Estimates, from a fitted model

Columns: ML-estimated volume per atom [Å³]; ML-estimated Debye temperature [K]; ML-estimated bulk modulus [GPa]
LuSn₃ 24.9 181 60
YbHoSe₃ 25.5 211 66
InB₃Te₃H₆F₁₈ 13.74 197 14
CSNO 16.15 208 9
KNaMnGe₄O₁₀ 14.00 382 69
TlTmO₂ 16.47 251 90
CaH₆C₆I₂N₂O [Pc] 15.32 208 12
Tb₅NO₁₀ 13.52 396 150
K₂B₅H₁₂NO₁₀ 10.16 353 20
EuMnGeSe₄ 26.5 203 38
H₂CO₃ 9.91 318 11
MgAlNi 15.31 436 90
Rb₃Cu₄AgMo₂O₁₁ 16.14 258 51
V2InGe [Fmmm] 16.09 351 130
Rb₂Mn(HO)₆ 11.23 297 30
Sr₂BeSi₂O₇ 12.78 554 120
LiCN5H2F 10.25 356 20
Dy₂.₃Er₀.₇Si₃O₁₀F 12.45 489 150
Rb3Mo2Hg9 28.7 103 25
Ca2CoScPO3 [P4/nmm] 14.13 451 110
CuCl₆C₂NO₂F₂ 19.45 173 10
Mg₁₇Mn₁₂ 18.14 381 59
CsBaPrSe₃ 35.4 178 30
NaFeF₆ 13.55 264 15
Na5LiSi2NiO8 12.11 511 67
NH₇CaC₃O₂Br₂ 12.67 261 17
Ca₃InP₃ 24.2 349 53
SrLu₃As₃O₁₃ 13.38 395 120
SmB₇ClO₁₅ 12.74 472 54
Ca2Cu3(PO)2 14.23 330 90
N₀.₉O₀.₁ 14.22 188 7.7
SeN₃Cl₅O₄ [P2₁2₁2₁] 20.5 167 9